Estimates, from a fitted model

Columns: ML-estimated band gap [eV]; ML-estimated dielectric constant; ML-estimated thermal expansion coefficient [10⁻⁶/K]; ML-estimated highest phonon frequency [THz]
Na0.5Ge0.95Sn0.05Pb1.75Se4 1.35, 39.9, 16.6, 8.19
MoCo2TeO7 2.85, 11.3, 12.9, 27.9
Cu2SiHgSe4 1.26, 14.2, 8.9, 12.8
cubic Mg2Ge0.53Si0.47 (Fm-3m, No. 225) 0.74, 21.0, 13.6, 8.39
YGaSO6 6.29, 10.3, 8.1, 32.7
Br0.02Cl0.98LaO 5.60, 13.2, 16.1, 13.8
Ba6SeS5 3.51, 11.8, 13.9, 5.95
Ag2In8EuTe14 0.74, 13.7, 10.9, 5.89
Cd0.18Sr0.82F2 8.54, 7.5, 18.6, 10.9
Sr0.95Sn0.05S 3.83, 11.0, 14.0, 6.60
Rb2TeBr4F2 2.37, 9.7, 37.6, 11.0
Dy1.7Nd0.3Si2O7 6.73, 9.6, 5.1, 31.2
AgIrTiO6 0.55, 30.7, 7.2, 22.8
MnCl1.98Br0.02 5.41, 6.0, 21.0, 8.51
Ba8Co2O14W 1.84, 17.8, 13.0, 20.9
Br6Cs2NaV 2.18, 6.8, 30.7, 7.31